Compound	Space group	System	Functional	Remark	Result
La2Bi4O9	P2/c	(10-1) surface, from the bulk band edges	ML-r²SCAN+rVV10	-	E<sub>vac</sub> − E<sub>VBM</sub> 4.80 eV
tetragonal Ca<sub>10</sub>Ge<sub>3</sub>Bi<sub>2</sub>As<sub>3</sub>N<sub>4</sub>(101)	P4/mmm	-	ML-r2SCAN	-	surface energy σ 0.79 J m-2
hexagonal Ca<sub>3</sub>Ir(CN)<sub>3</sub>	P6<sub>3</sub>/m	-	ML-r2SCAN	-	static relative permittivity 12.3
a-SiO<sub>2</sub>/a-HfO<sub>2</sub> (oxide layer: 75% La + 25% Sr)	-	-	ML-r2SCAN	a learned potential made the glass; this method failed a lab check; the HfO2 is largely crystalline	threshold voltage shift ΔV<sub>th</sub> -0.815 V
monoclinic BiIn<sub>3</sub>S<sub>4</sub>	Cc	-	ML-HSE06	-	electronic dielectric constant 8.9
hexagonal Hf<sub>15</sub>Sc<sub>10</sub>Ge<sub>9</sub>P<sub>6</sub>N<sub>5</sub>	P6<sub>3</sub>/mcm	-	ML-r²SCAN, from the Fermi surface	-	mean plasma frequency 2.00 eV
GaN(10-10)/CoSi interface	-	-	ML-r²SCAN with HSE06 band edges	this method failed a lab check	n-type SBH 0.82 eV
tetragonal CoNi<sub>5</sub>Cu<sub>2</sub>	I4/mmm	-	ML-r2SCAN	-	plasma energy 5.60 eV
amorphous 38.8Ta<sub>2</sub>O<sub>5</sub>-45SiO<sub>2</sub>-16.3Y<sub>2</sub>O<sub>3</sub> (mol%)	-	-	ML-r²SCAN with HSE06's shift	a learned potential made the glass; this method failed a lab check	predicted E<sub>g</sub> (Tauc) 5.02 eV
β-Ga<sub>0.75</sub>Al<sub>1.25</sub>O<sub>3</sub>/β-Ga<sub>1.25</sub>Al<sub>0.75</sub>O<sub>3</sub> heterojunction (substrate: β-Al<sub>1.5</sub>Ga<sub>0.5</sub>O<sub>3</sub>(001))	-	-	an ML model of a dielectric-dependent hybrid with spin–orbit coupling	this method failed a lab check	E<sub>c</sub>(β-Al<sub>0.75</sub>Ga<sub>1.25</sub>O<sub>3</sub>) - E<sub>c</sub>(β-Al<sub>1.25</sub>Ga<sub>0.75</sub>O<sub>3</sub>) -0.53 eV
Ir(111) bonded to Si<sub>3</sub>N<sub>4</sub>(0001) (β-silicon nitride type)	-	-	ML-r²SCAN+rVV10	this method failed a lab check	W<sub>sep</sub> 2.05 J m-2
monoclinic ScTaO<sub>4</sub>(010) covered by cubic KMnF<sub>3</sub>(110)	-	-	ML-r²SCAN+rVV10 with HSE06 band edges	-	E<sub>v</sub>(KMnF<sub>3</sub>) - E<sub>v</sub>(ScTaO<sub>4</sub>) 1.05 eV
trigonal PdTcO<sub>4</sub>(01-12)	P3<sub>1</sub>21	-	ML-r²SCAN+U+rVV10	-	E<sub>vac</sub> − E<sub>VBM</sub> 6.68 eV
triclinic K<sub>3</sub>Ti<sub>2</sub>NH<sub>3</sub>OF<sub>15</sub>	P1	-	ML-r²SCAN0	-	electronic dielectric constant 1.88
orthorhombic KVMoO<sub>6</sub>(031)	Pnma	-	ML-r2SCAN	-	E<sub>vac</sub> − E<sub>VBM</sub> 7.37 eV
tetragonal Hf<sub>7</sub>Al<sub>3</sub>Zn<sub>17</sub>GaB<sub>7</sub>(001)	P-4m2	-	ML-r2SCAN	-	work function φ 4.30 eV
LaRh2IrAl4	R-3m	-	ML-r2SCAN	-	plasma energy 3.89 eV
Hf2BeB3	Fmmm	(012) surface	ML-r2SCAN	-	surface energy σ 3.19 J m-2
monoclinic K<sub>3</sub>PO<sub>4</sub>	P2/c	nitrogen substituting for oxygen	ML-r²SCAN with HSE06 band edges	further charges may be stable	(0/-1) acceptor level above the valence band 3.02 eV
cubic Ho<sub>3</sub>Mg<sub>2</sub>Mn<sub>4</sub>Se<sub>11</sub>	Fm-3m	neutral selenium vacancy, Se-rich chemical potentials	ML-r²SCAN+rVV10	-	defect formation enthalpy ΔH<sub>f</sub> 2.62 eV
orthorhombic Na<sub>2</sub>UO<sub>2</sub>(BO<sub>3</sub>)	Cmcm	-	ML-r²SCAN+U	-	CBM effective mass 4.8 mₑ
a-Si<sub>0.5</sub>Al<sub>0.4</sub>La<sub>0.1</sub>O<sub>1.273</sub>N<sub>0.318</sub>	-	-	ML-HSE06	a learned potential made the glass	predicted E<sub>g</sub> (with band tails) 4.55 eV
amorphous Mo<sub>44</sub>Ni<sub>17</sub>Ti<sub>28</sub>Co<sub>11</sub> alloy	-	-	ML-r2SCAN	a learned potential made the glass; the modulus is about 15% above a fully relaxed glass's	Young's modulus 133 GPa
rhombohedral Ba<sub>2</sub>CoIr<sub>3</sub>	R-3m	-	ML-r2SCAN	-	plasma energy 3.13 eV